germanium-silicon-selenium-sulfur glass (21 at.% Ge, 7 at.% Si, 39 at.% Se and 33 at.% S); ML-r2SCAN+D3 (remark: a learned potential made the glass); energy of formation: -0.3 eV per atom
Si25.6Al8.8Sr2.2O57.1N6.3 glass; ML-r²SCAN (remark: a learned potential made the glass); energy of formation: -2.8 eV per atom
Si26.9La10O51.8N11.4 glass; ML-r²SCAN (remark: a learned potential made the glass); energy of formation: -2.8 eV per atom
Si18Sr13.7Al7.4O60.9 glass; ML-r²SCAN (remark: a learned potential made the glass); energy of formation: -3.1 eV per atom
Si27.6Ta4.9O67.5 glass; ML-r²SCAN (remark: a learned potential made the glass); energy of formation: -2.9 eV per atom
gallium-silicon-arsenic-selenium glass (4 at.% Ga, 28 at.% Si, 27 at.% As and 41 at.% Se); ML-r2SCAN+D3 (remark: a learned potential made the glass); energy of formation: -0.2 eV per atom
amorphous 77MgO-17SiO2-6TiO2 (mol%); ML-r²SCAN (remark: a learned potential made the glass); energy of formation: -2.9 eV per atom
La19.1Si14.1Mg5O61.8 glass; ML-r²SCAN (remark: a learned potential made the glass); energy of formation: -3.4 eV per atom
amorphous La54Se46 oxynitride with 40% N; ML-r²SCAN (remark: a learned potential made the glass); energy of formation: -2.1 eV per atom
Y15Si13.1Al9.3O62.6 glass; ML-r²SCAN (remark: a learned potential made the glass); energy of formation: -3.3 eV per atom
amorphous Si57Y26Sr17 oxide; ML-r²SCAN (remark: a learned potential made the glass); energy of formation: -3.2 eV per atom
Si27.2Al12.2O36.4N24.2 glass; ML-r²SCAN (remark: a learned potential made the glass); energy of formation: -2.1 eV per atom
Si24.2Ta8.5Sc2.8O45.1N19.3 glass; ML-r²SCAN (remark: a learned potential made the glass); energy of formation: -2.3 eV per atom
amorphous As47Ta41Al12 oxynitride with 8% N; ML-r²SCAN (remark: a learned potential made the glass); energy of formation: -2.4 eV per atom
amorphous Si82La13Al5 oxynitride with 29% N; ML-r²SCAN (remark: a learned potential made the glass); energy of formation: -2.4 eV per atom
Si19Y11.4Ta4.1O65.5 glass; ML-r²SCAN (remark: a learned potential made the glass); energy of formation: -3.2 eV per atom
amorphous Sn12Ga13Se75; ML-r2SCAN+D3 (remark: a learned potential made the glass); energy of formation: -0.2 eV per atom
amorphous Si35Mg34Ti31 oxide; ML-r²SCAN (remark: a learned potential made the glass); energy of formation: -3.0 eV per atom
germanium-tellurium-selenium glass (38 at.% Ge, 51 at.% Te and 11 at.% Se); ML-r2SCAN+D3 (remark: a learned potential made the glass); energy of formation: 0.0 eV per atom
Si26.6Ta8.4O46.8N18.2 glass; ML-r²SCAN (remark: a learned potential made the glass); energy of formation: -2.3 eV per atom
amorphous Ge40Mg14Se27Te19; ML-r2SCAN+D3 (remark: a learned potential made the glass); energy of formation: -0.3 eV per atom
amorphous Si68Sr32 oxide; ML-r²SCAN (remark: a learned potential made the glass); energy of formation: -3.1 eV per atom
gallium-silicon-tellurium-selenium glass (15 at.% Ga, 7 at.% Si, 48 at.% Te and 30 at.% Se); ML-r2SCAN+D3 (remark: a learned potential made the glass); energy of formation: -0.2 eV per atom
amorphous Si14Ga5Se71Te10; ML-r2SCAN+D3 (remark: a learned potential made the glass); energy of formation: -0.2 eV per atom